Zn2IrLa(130) surface (space group Cmcm) by ML-BEEF-vdW, on RPBE's structures → ΔE_ads of H* (DFT, BEEF-vdW) -0.38 eV
La8Se3S4 (space group C2/m) by ML-HSE → predicted energy band gap 0.00 eV
AlAs (space group P63mc), oxygen atom occupying an arsenic lattice site by an ML model of the study of a defect (r2SCAN+rVV10, against HSE06's band edges) (remark: further charges may be stable) → formation energy of the defect with the Fermi level at mid-gap, under growth conditions that favour it 2.96 eV
NiLaC2 (space group Amm2) by ML-HSE → predicted energy band gap 0.00 eV
Ga3MgSiP5(601) surface (space group C2221) by ML-r2SCAN+rVV10 → surface formation energy 1.06 J/m2
amorphous Lu60La40 oxynitride with 13% N by ML-r2SCAN+rVV10 (remark: a learned potential made the glass) → formation energy per atom -3.38 eV per atom
AuIn3O6 (space group P-1) by ML-r2SCAN+rVV10 → shear modulus 64 GPa
AlNi9Y2 (space group Cmmm) by ML-r²SCAN → plasma frequency ωp 3.44 eV
Au5Bi5TlCa3 (space group P-3m1) by ML-r²SCAN → shear modulus 14.3 GPa
MnGa(001) on top of BaMg2P2(0001) by ML-r2SCAN+rVV10 with HSE06 band edges (remark: this method failed a lab check) → Schottky barrier Φn 0.17 eV
MgO(100)/Sb2S3(101) interface, coincidence cell 2 by ML-r2SCAN+rVV10 with HSE06 band edges → valence band discontinuity ΔEv (positive if higher in MgO) -0.40 eV
monolayer WSe2 on a Sb(0001) electrode by ML-r2SCAN+rVV10 → unrelaxed W_sep 0.26 J/m2